Surrogate-model predictions

monoclinic HfO2, defect pair of a Mg substitutional on Hf and a Mn substitutional on Hf
functional: surrogate DFT-HSE06
complex binding energy for (Mg_Hf–Mn_Hf)^{+} from Mg_Hf^{0} + Mn_Hf^{+} (isolated defects minus complex): 0.64 eV

diamond cubic Si in Fd-3m, No. 227, defect pair of substitutional Ag and substitutional B
functional: ML-predicted DFT-HSE06
complex binding energy for (Ag_Si–B_Si)^{-} from Ag_Si^{0} + B_Si^{-} (isolated defects minus complex): 0.27 eV

c-BN, defect pair of a Ni substitutional on B and a Cu interstitial defect
functional: ML-estimated DFT-HSE06
complex binding energy for (Ni_B–Cu_i)^{2+} from Ni_B^{0} + Cu_i^{2+} (isolated defects minus complex): 0.86 eV

4H-SiC in P63mc, As on Si's site next to K on C's site
functional: surrogate DFT-HSE06
complex binding energy for (As_Si–K_C)^{4+} from As_Si^{+} + K_C^{3+} (isolated defects minus complex): -0.67 eV

C in Fd-3m, As on C's site next to interstitial Li
functional: surrogate DFT-HSE06
complex binding energy for Fermi energy at the valence band edge (isolated defects minus complex): -1 eV

monoclinic ZrO2, defect pair of a N substitutional on O and a N interstitial defect
functional: ML-predicted DFT-HSE06
complex binding energy for (N_O–N_i)^{6+} from N_O^{4+} + N_i^{2+} (isolated defects minus complex): -0.19 eV

tetragonal GeO2, defect pair of a Cl substitutional on O and a N interstitial defect
functional: ML-estimated DFT-HSE06
complex binding energy for Fermi energy at the valence band edge (isolated defects minus complex): -1.03 eV

rock salt MgO, defect pair of a F substitutional on O and the O vacancy
functional: ML-predicted DFT-HSE06
complex binding energy for neutral pair from neutral constituents (isolated defects minus complex): 0.16 eV

CaF2 in Fm-3m, No. 225, defect pair of a C substitutional on F and the F vacancy
functional: estimated DFT-HSE06
complex binding energy for (C_F–V_F)^{2+} from C_F^{+} + V_F^{+} (isolated defects minus complex): 0.25 eV

anatase TiO2, defect pair of a Cl substitutional on O and a Nb substitutional on Ti
functional: ML-DFT-HSE06
complex binding energy for (Cl_O–Nb_Ti)^{4+} from Cl_O^{3+} + Nb_Ti^{+} (isolated defects minus complex): -0.41 eV

2H-WSe2 in P6_3/mmc, No. 194, defect pair of a Mg substitutional on W and a Te substitutional on Se
functional: ML-estimated DFT-HSE06
complex binding energy for neutral pair from neutral constituents (isolated defects minus complex): 0.52 eV

zinc-blende CdTe in F-43m, Al on Cd's site next to Cu on Cd's site
functional: estimated DFT-HSE06
complex binding energy for Fermi energy at mid-gap (isolated defects minus complex): 0.33 eV

2H-MoS2 in P63/mmc, B on Mo's site next to Ti on Mo's site
functional: surrogate DFT-HSE06
complex binding energy for (B_Mo–Ti_Mo)^{2-} from B_Mo^{-} + Ti_Mo^{-} (isolated defects minus complex): 0.12 eV

α-Al2O3 in R-3c, vacancy of O next to interstitial Ni
functional: ML-predicted DFT-HSE06
complex binding energy for (V_O–Ni_i)^{4+} from V_O^{2+} + Ni_i^{2+} (isolated defects minus complex): -1.25 eV

InGaZnO4 in P2/m, No. 10, defect pair of a Sc substitutional on In and a Ta substitutional on Ga, ordered mixed crystal
functional: ML-estimated DFT-HSE06
complex binding energy for (Sc_In–Ta_Ga)^{2+} from Sc_In^{0} + Ta_Ga^{2+} (isolated defects minus complex): 0.14 eV

zinc blende SiGe in F-43m, No. 216, defect pair of a Br substitutional on Ge and a Na substitutional on Ge, ordered mixed crystal
functional: surrogate DFT-HSE06
complex binding energy for Fermi energy at mid-gap (isolated defects minus complex): 1.64 eV

GaSb-I, defect pair of a Fe substitutional on Ga and a Lu substitutional on Ga
functional: surrogate DFT-HSE06
complex binding energy for (Fe_Ga–Lu_Ga)^{0} from Fe_Ga^{-} + Lu_Ga^{0} + h⁺ (isolated defects minus complex): 0.1 eV

rutile SnO2 in P4_2/mnm, No. 136, defect pair of an As substitutional on O and a Cu substitutional on Sn
functional: ML-predicted DFT-HSE06
complex binding energy for Fermi energy at mid-gap (isolated defects minus complex): 4.78 eV

Si2N2O in Cmc2_1, No. 36, defect pair of a Ti substitutional on Si and a Fe interstitial defect
functional: ML-DFT-HSE06
complex binding energy for (Ti_Si–Fe_i)^{2+} from Ti_Si^{0} + Fe_i^{2+} (isolated defects minus complex): 0.4 eV

alpha-quartz SiO2 in P3_221, No. 154, defect pair of a Cd substitutional on Si and a Li interstitial defect
functional: ML-DFT-HSE06
complex binding energy for (Cd_Si–Li_i)^{-} from Cd_Si^{2-} + Li_i^{+} (isolated defects minus complex): 2.74 eV

w-AlN, defect pair of a Ca substitutional on Al and a P substitutional on Al
functional: surrogate DFT-HSE06
complex binding energy for (Ca_Al–P_Al)^{2+} from Ca_Al^{0} + P_Al^{2+} (isolated defects minus complex): 0.64 eV

tetragonal SrTiO3 in I4/mcm, Ga on Sr's site next to interstitial Be
functional: ML-predicted DFT-HSE06
complex binding energy for Fermi level at the host's own trapped hole's level (isolated defects minus complex): 0.46 eV

2H-WS2, defect pair of an In substitutional on W and a H interstitial defect
functional: ML-predicted DFT-HSE06
complex binding energy for neutral pair from neutral constituents (isolated defects minus complex): 1.85 eV

ZnTe in F-43m, Ge on Zn's site next to N on Te's site
functional: ML-DFT-HSE06
complex binding energy for Fermi energy at the conduction band edge (isolated defects minus complex): 0.39 eV

wurtzite ZnO, defect pair of a C substitutional on Zn and a Cr interstitial defect
functional: ML-estimated DFT-HSE06
complex binding energy for (C_Zn–Cr_i)^{2+} from C_Zn^{+} + Cr_i^{+} (isolated defects minus complex): 1.76 eV

β-Si3N4 in P63/m, La on Si's site next to Ti on Si's site
functional: ML-estimated DFT-HSE06
complex binding energy for Fermi energy at mid-gap (isolated defects minus complex): 0.26 eV

HfSiO4 in I41/amd, vacancy of Hf next to a vacancy of O
functional: estimated DFT-HSE06
complex binding energy for (V_Hf–V_O)^{2-} from V_Hf^{4-} + V_O^{2+} (isolated defects minus complex): 3.71 eV

hexagonal La2O3 in P-3m1, No. 164, defect pair of a Ti substitutional on La and an Y substitutional on La
functional: ML-DFT-HSE06
complex binding energy for (Ti_La–Y_La)^{0} from Ti_La^{0} + Y_La^{0} (isolated defects minus complex): 0.1 eV

cubic BAs, defect pair of a B-on-As antisite defect and a P substitutional on As
functional: ML-predicted DFT-HSE06
complex binding energy for (B_As–P_As)^{2-} from B_As^{2-} + P_As^{0} (isolated defects minus complex): 0.05 eV

diamond-cubic Ge in Fd-3m, No. 227, defect pair of substitutional Si and substitutional Te
functional: ML-predicted DFT-HSE06
complex binding energy for neutral pair from neutral constituents (isolated defects minus complex): -0.08 eV

bixbyite In2O3, defect pair of a K interstitial defect and an O self-interstitial
functional: surrogate DFT-HSE06
complex binding energy for neutral pair from neutral constituents (isolated defects minus complex): 0.4 eV

rhombohedral LaAlO3 in R-3c, Fe on Al's site next to Zn on Al's site
functional: ML-predicted DFT-HSE06
complex binding energy for (Fe_Al–Zn_Al)^{-} from Fe_Al^{0} + Zn_Al^{-} (isolated defects minus complex): 0.08 eV